Formula	Symmetry	Functional	Remark	Result
Al1 Ni1 P2 S6 (101̄2)	P3̄1c, trigonal	ML-DFT (r2SCAN)	-	IP 6.01 eV
F9 Fe1 Ga2	P3̄c1, trigonal	ML-r2SCAN+rVV10	-	electron effective mass 39 m_0
Co1 S4 V1	Cmcm, orthorhombic	ML-r2SCAN+U	-	predicted electronic band gap 0.05 eV
β-Al₁.₅In₀.₅O₃/β-Al₀.₅In₀.₂₅Ga₁.₂₅O₃ interface on β-Al₀.₇₅Ga₁.₂₅O₃(010)	-	an ML model of a dielectric-dependent hybrid with spin–orbit coupling	this method failed a lab check	conduction band offset E_c(β-Al₀.₅In₀.₂₅Ga₁.₂₅O₃) − E_c(β-Al₁.₅In₀.₅O₃) -0.56 eV